These calculated values have been blurred a little, so none is exact

| formula | symmetry | case | functional | remark | result |
|---|---|---|---|---|---|
| SiGe, ordered as zinc blende (the real alloy is random) | - | Sb_Si-V_Ge complex | approximate HSE06 | Sb_Si–v_Ge(0) can rearrange into a lower defect; Sb_Si–v_Ge can rearrange into a lower defect; v_Ge(-1) can rearrange into a lower defect | charge-conserving binding energy for Sb_Si(+1) + v_Ge(-1) → Sb_Si–v_Ge(0) 1.23 eV |
| HfO2 | Pca21 | Sr at a site normally held by Hf directly beside an extra H atom between lattice sites | approximate HSE06 | - | binding energy (positive if they attract) (Fermi level at mid-gap) 0.33 eV |
| Si2N2O | Cmc21 | Zr on interstitial sites carrying total charge +2, orthorhombic, unpaired electrons: 2 | approximate r2SCAN | - | migration enthalpy (along [0 0 1]) 0.88 eV |
| monoclinic Ga2O3 | - | F on O's site next to Zr on Ga's site | approximate HSE06 | F_O–Zr_Ga(0) has rearranged away from the named sites; at or just beyond a band edge in HSE06 | +2/0 ionization level above the VBM 4.44 eV |
| tetragonal SrTiO3 | - | Na_Sr-V_Sr complex | approximate HSE06 | sensitive to the host's soft mode; the perfect host can distort, which the reference lacks; the host may rearrange around Na_Sr–v_Sr(0); the host may rearrange around v_Sr(0) | energy gain upon Na_Sr(-1) + v_Sr(0) + h⁺ → Na_Sr–v_Sr(0) 0.46 eV |
| 2H-WSe2 | - | complex of a vacancy left by a missing Se atom and the Se vacancy at nearest-neighbour separation | approximate HSE06 | at or just beyond a band edge in HSE06 | position of the -1/-2 level above the VBM 1.42 eV |
| rutile (TiO2) | - | Al on Ti's site next to interstitial H | approximate HSE06 | sensitive to the host's soft mode | +1/0 level relative to the VBM -0.17 eV |
| diamond cubic Si | - | Ge_Si substitution paired with a C_i interstitial | approximate HSE06 | - | fixed-charge binding energy (q = +1) 0.31 eV |
| CaF2 | Fm-3m | nearest-neighbour configuration of an interstitial H atom and an interstitial F atom | approximate HSE06 | - | ε(+1/0) above the valence band maximum 0.77 eV |
| hcp Ti | - | Mg_Ti with a neighbouring V_Ti | approximate r2SCAN | - | migration barrier (within the (0 0 1) plane) 0.48 eV |
| 4H-SiC | - | N_C-V_C complex | approximate HSE06 | - | +3/+2 level, VBM-referenced 1.07 eV |
| beta-Si3N4 | - | complex of one O atom in an interstitial position and one C atom in place of a host N atom at nearest-neighbour separation | approximate HSE06 | the host may rearrange around C_N–O_i(-3) | transition level below conduction band (-1/-3) 2.23 eV |
| ZnSe | - | -1 state of Ga_Zn + V_Zn complex, zinc-blende | approximate HSE06 | - | activation energy for migration (in all three dimensions) 2.06 eV |
| germanium | - | complex of a Bi_Ge substitution and a P_Ge substitution | approximate HSE06 | - | pair binding energy for a Fermi level at mid-gap -0.23 eV |
| h-BN | - | nearest-neighbour configuration of the C-on-N substitution and Mg substituting for B | approximate HSE06 | - | association energy for C_N(0) + Mg_B(+1) → C_N–Mg_B(+1) 0.75 eV |
| GaN | P63mc | migration of interstitial Al, wurtzite, charge +3 | approximate HSE06 | - | migration barrier (within the (0 0 1) plane) 1.17 eV |
| MoS2 | P63/mmc | 0 state of vacancy-mediated Se_S (V_S partner), bulk 2H | approximate r2SCAN | At the highest saddle the closed shell isn't the lowest electronic state; If the spin changes on the way, to 2 unpaired electrons, the barrier in r2SCAN could be as low as 2.49 eV; If the spin changes on the way, to 2 unpaired electrons, the barrier in HSE06 could be as low as 2.41 eV | energy barrier for diffusion (excluding formation) (within the (0 0 1) plane) 2.57 eV |
| Sc2O3 | - | 0 state of interstitially diffusing Ar, bixbyite | approximate HSE06 | - | migration barrier (in all three dimensions) 3.05 eV |
| zinc-blende InP | - | interstitial Sb atoms, q = +3 | approximate HSE06 | - | rate-limiting migration barrier (in all three dimensions) 1.12 eV |
| α-Al2O3 | - | Zn substituting for Al beside a Hf_Al substitution | approximate HSE06 | - | position of the +2/+1 level above the VBM 0.17 eV |
| bixbyite In2O3 | - | Ga_In-F_i complex | approximate HSE06 | Ga_In–F_i(+1) can rearrange into a lower defect; Ga_In–F_i(+1) is lower with its parts further apart; Ga_In–F_i can rearrange into a lower defect | transition level above valence band (+1/0) 0.32 eV |
| zinc-blende GaP | - | +1 state of mobile interstitial Co, unpaired electrons: 2 | approximate r2SCAN | - | migration energy (in all three dimensions) 0.68 eV |
| diamond (C) | - | As_C-Ge_C pair | approximate HSE06 | As_C–Ge_C(-1) has rearranged away from the named sites; the host may rearrange around As_C–Ge_C(-1) | location of ε(+1/-1) above the valence band edge 4.69 eV |
| Ta | Im-3m | vacancy-mediated indium diffusion, bcc, on Ta's site, paired with a vacancy of Ta | approximate r2SCAN | - | kinetic barrier to long-range diffusion (in all three dimensions) 1.04 eV |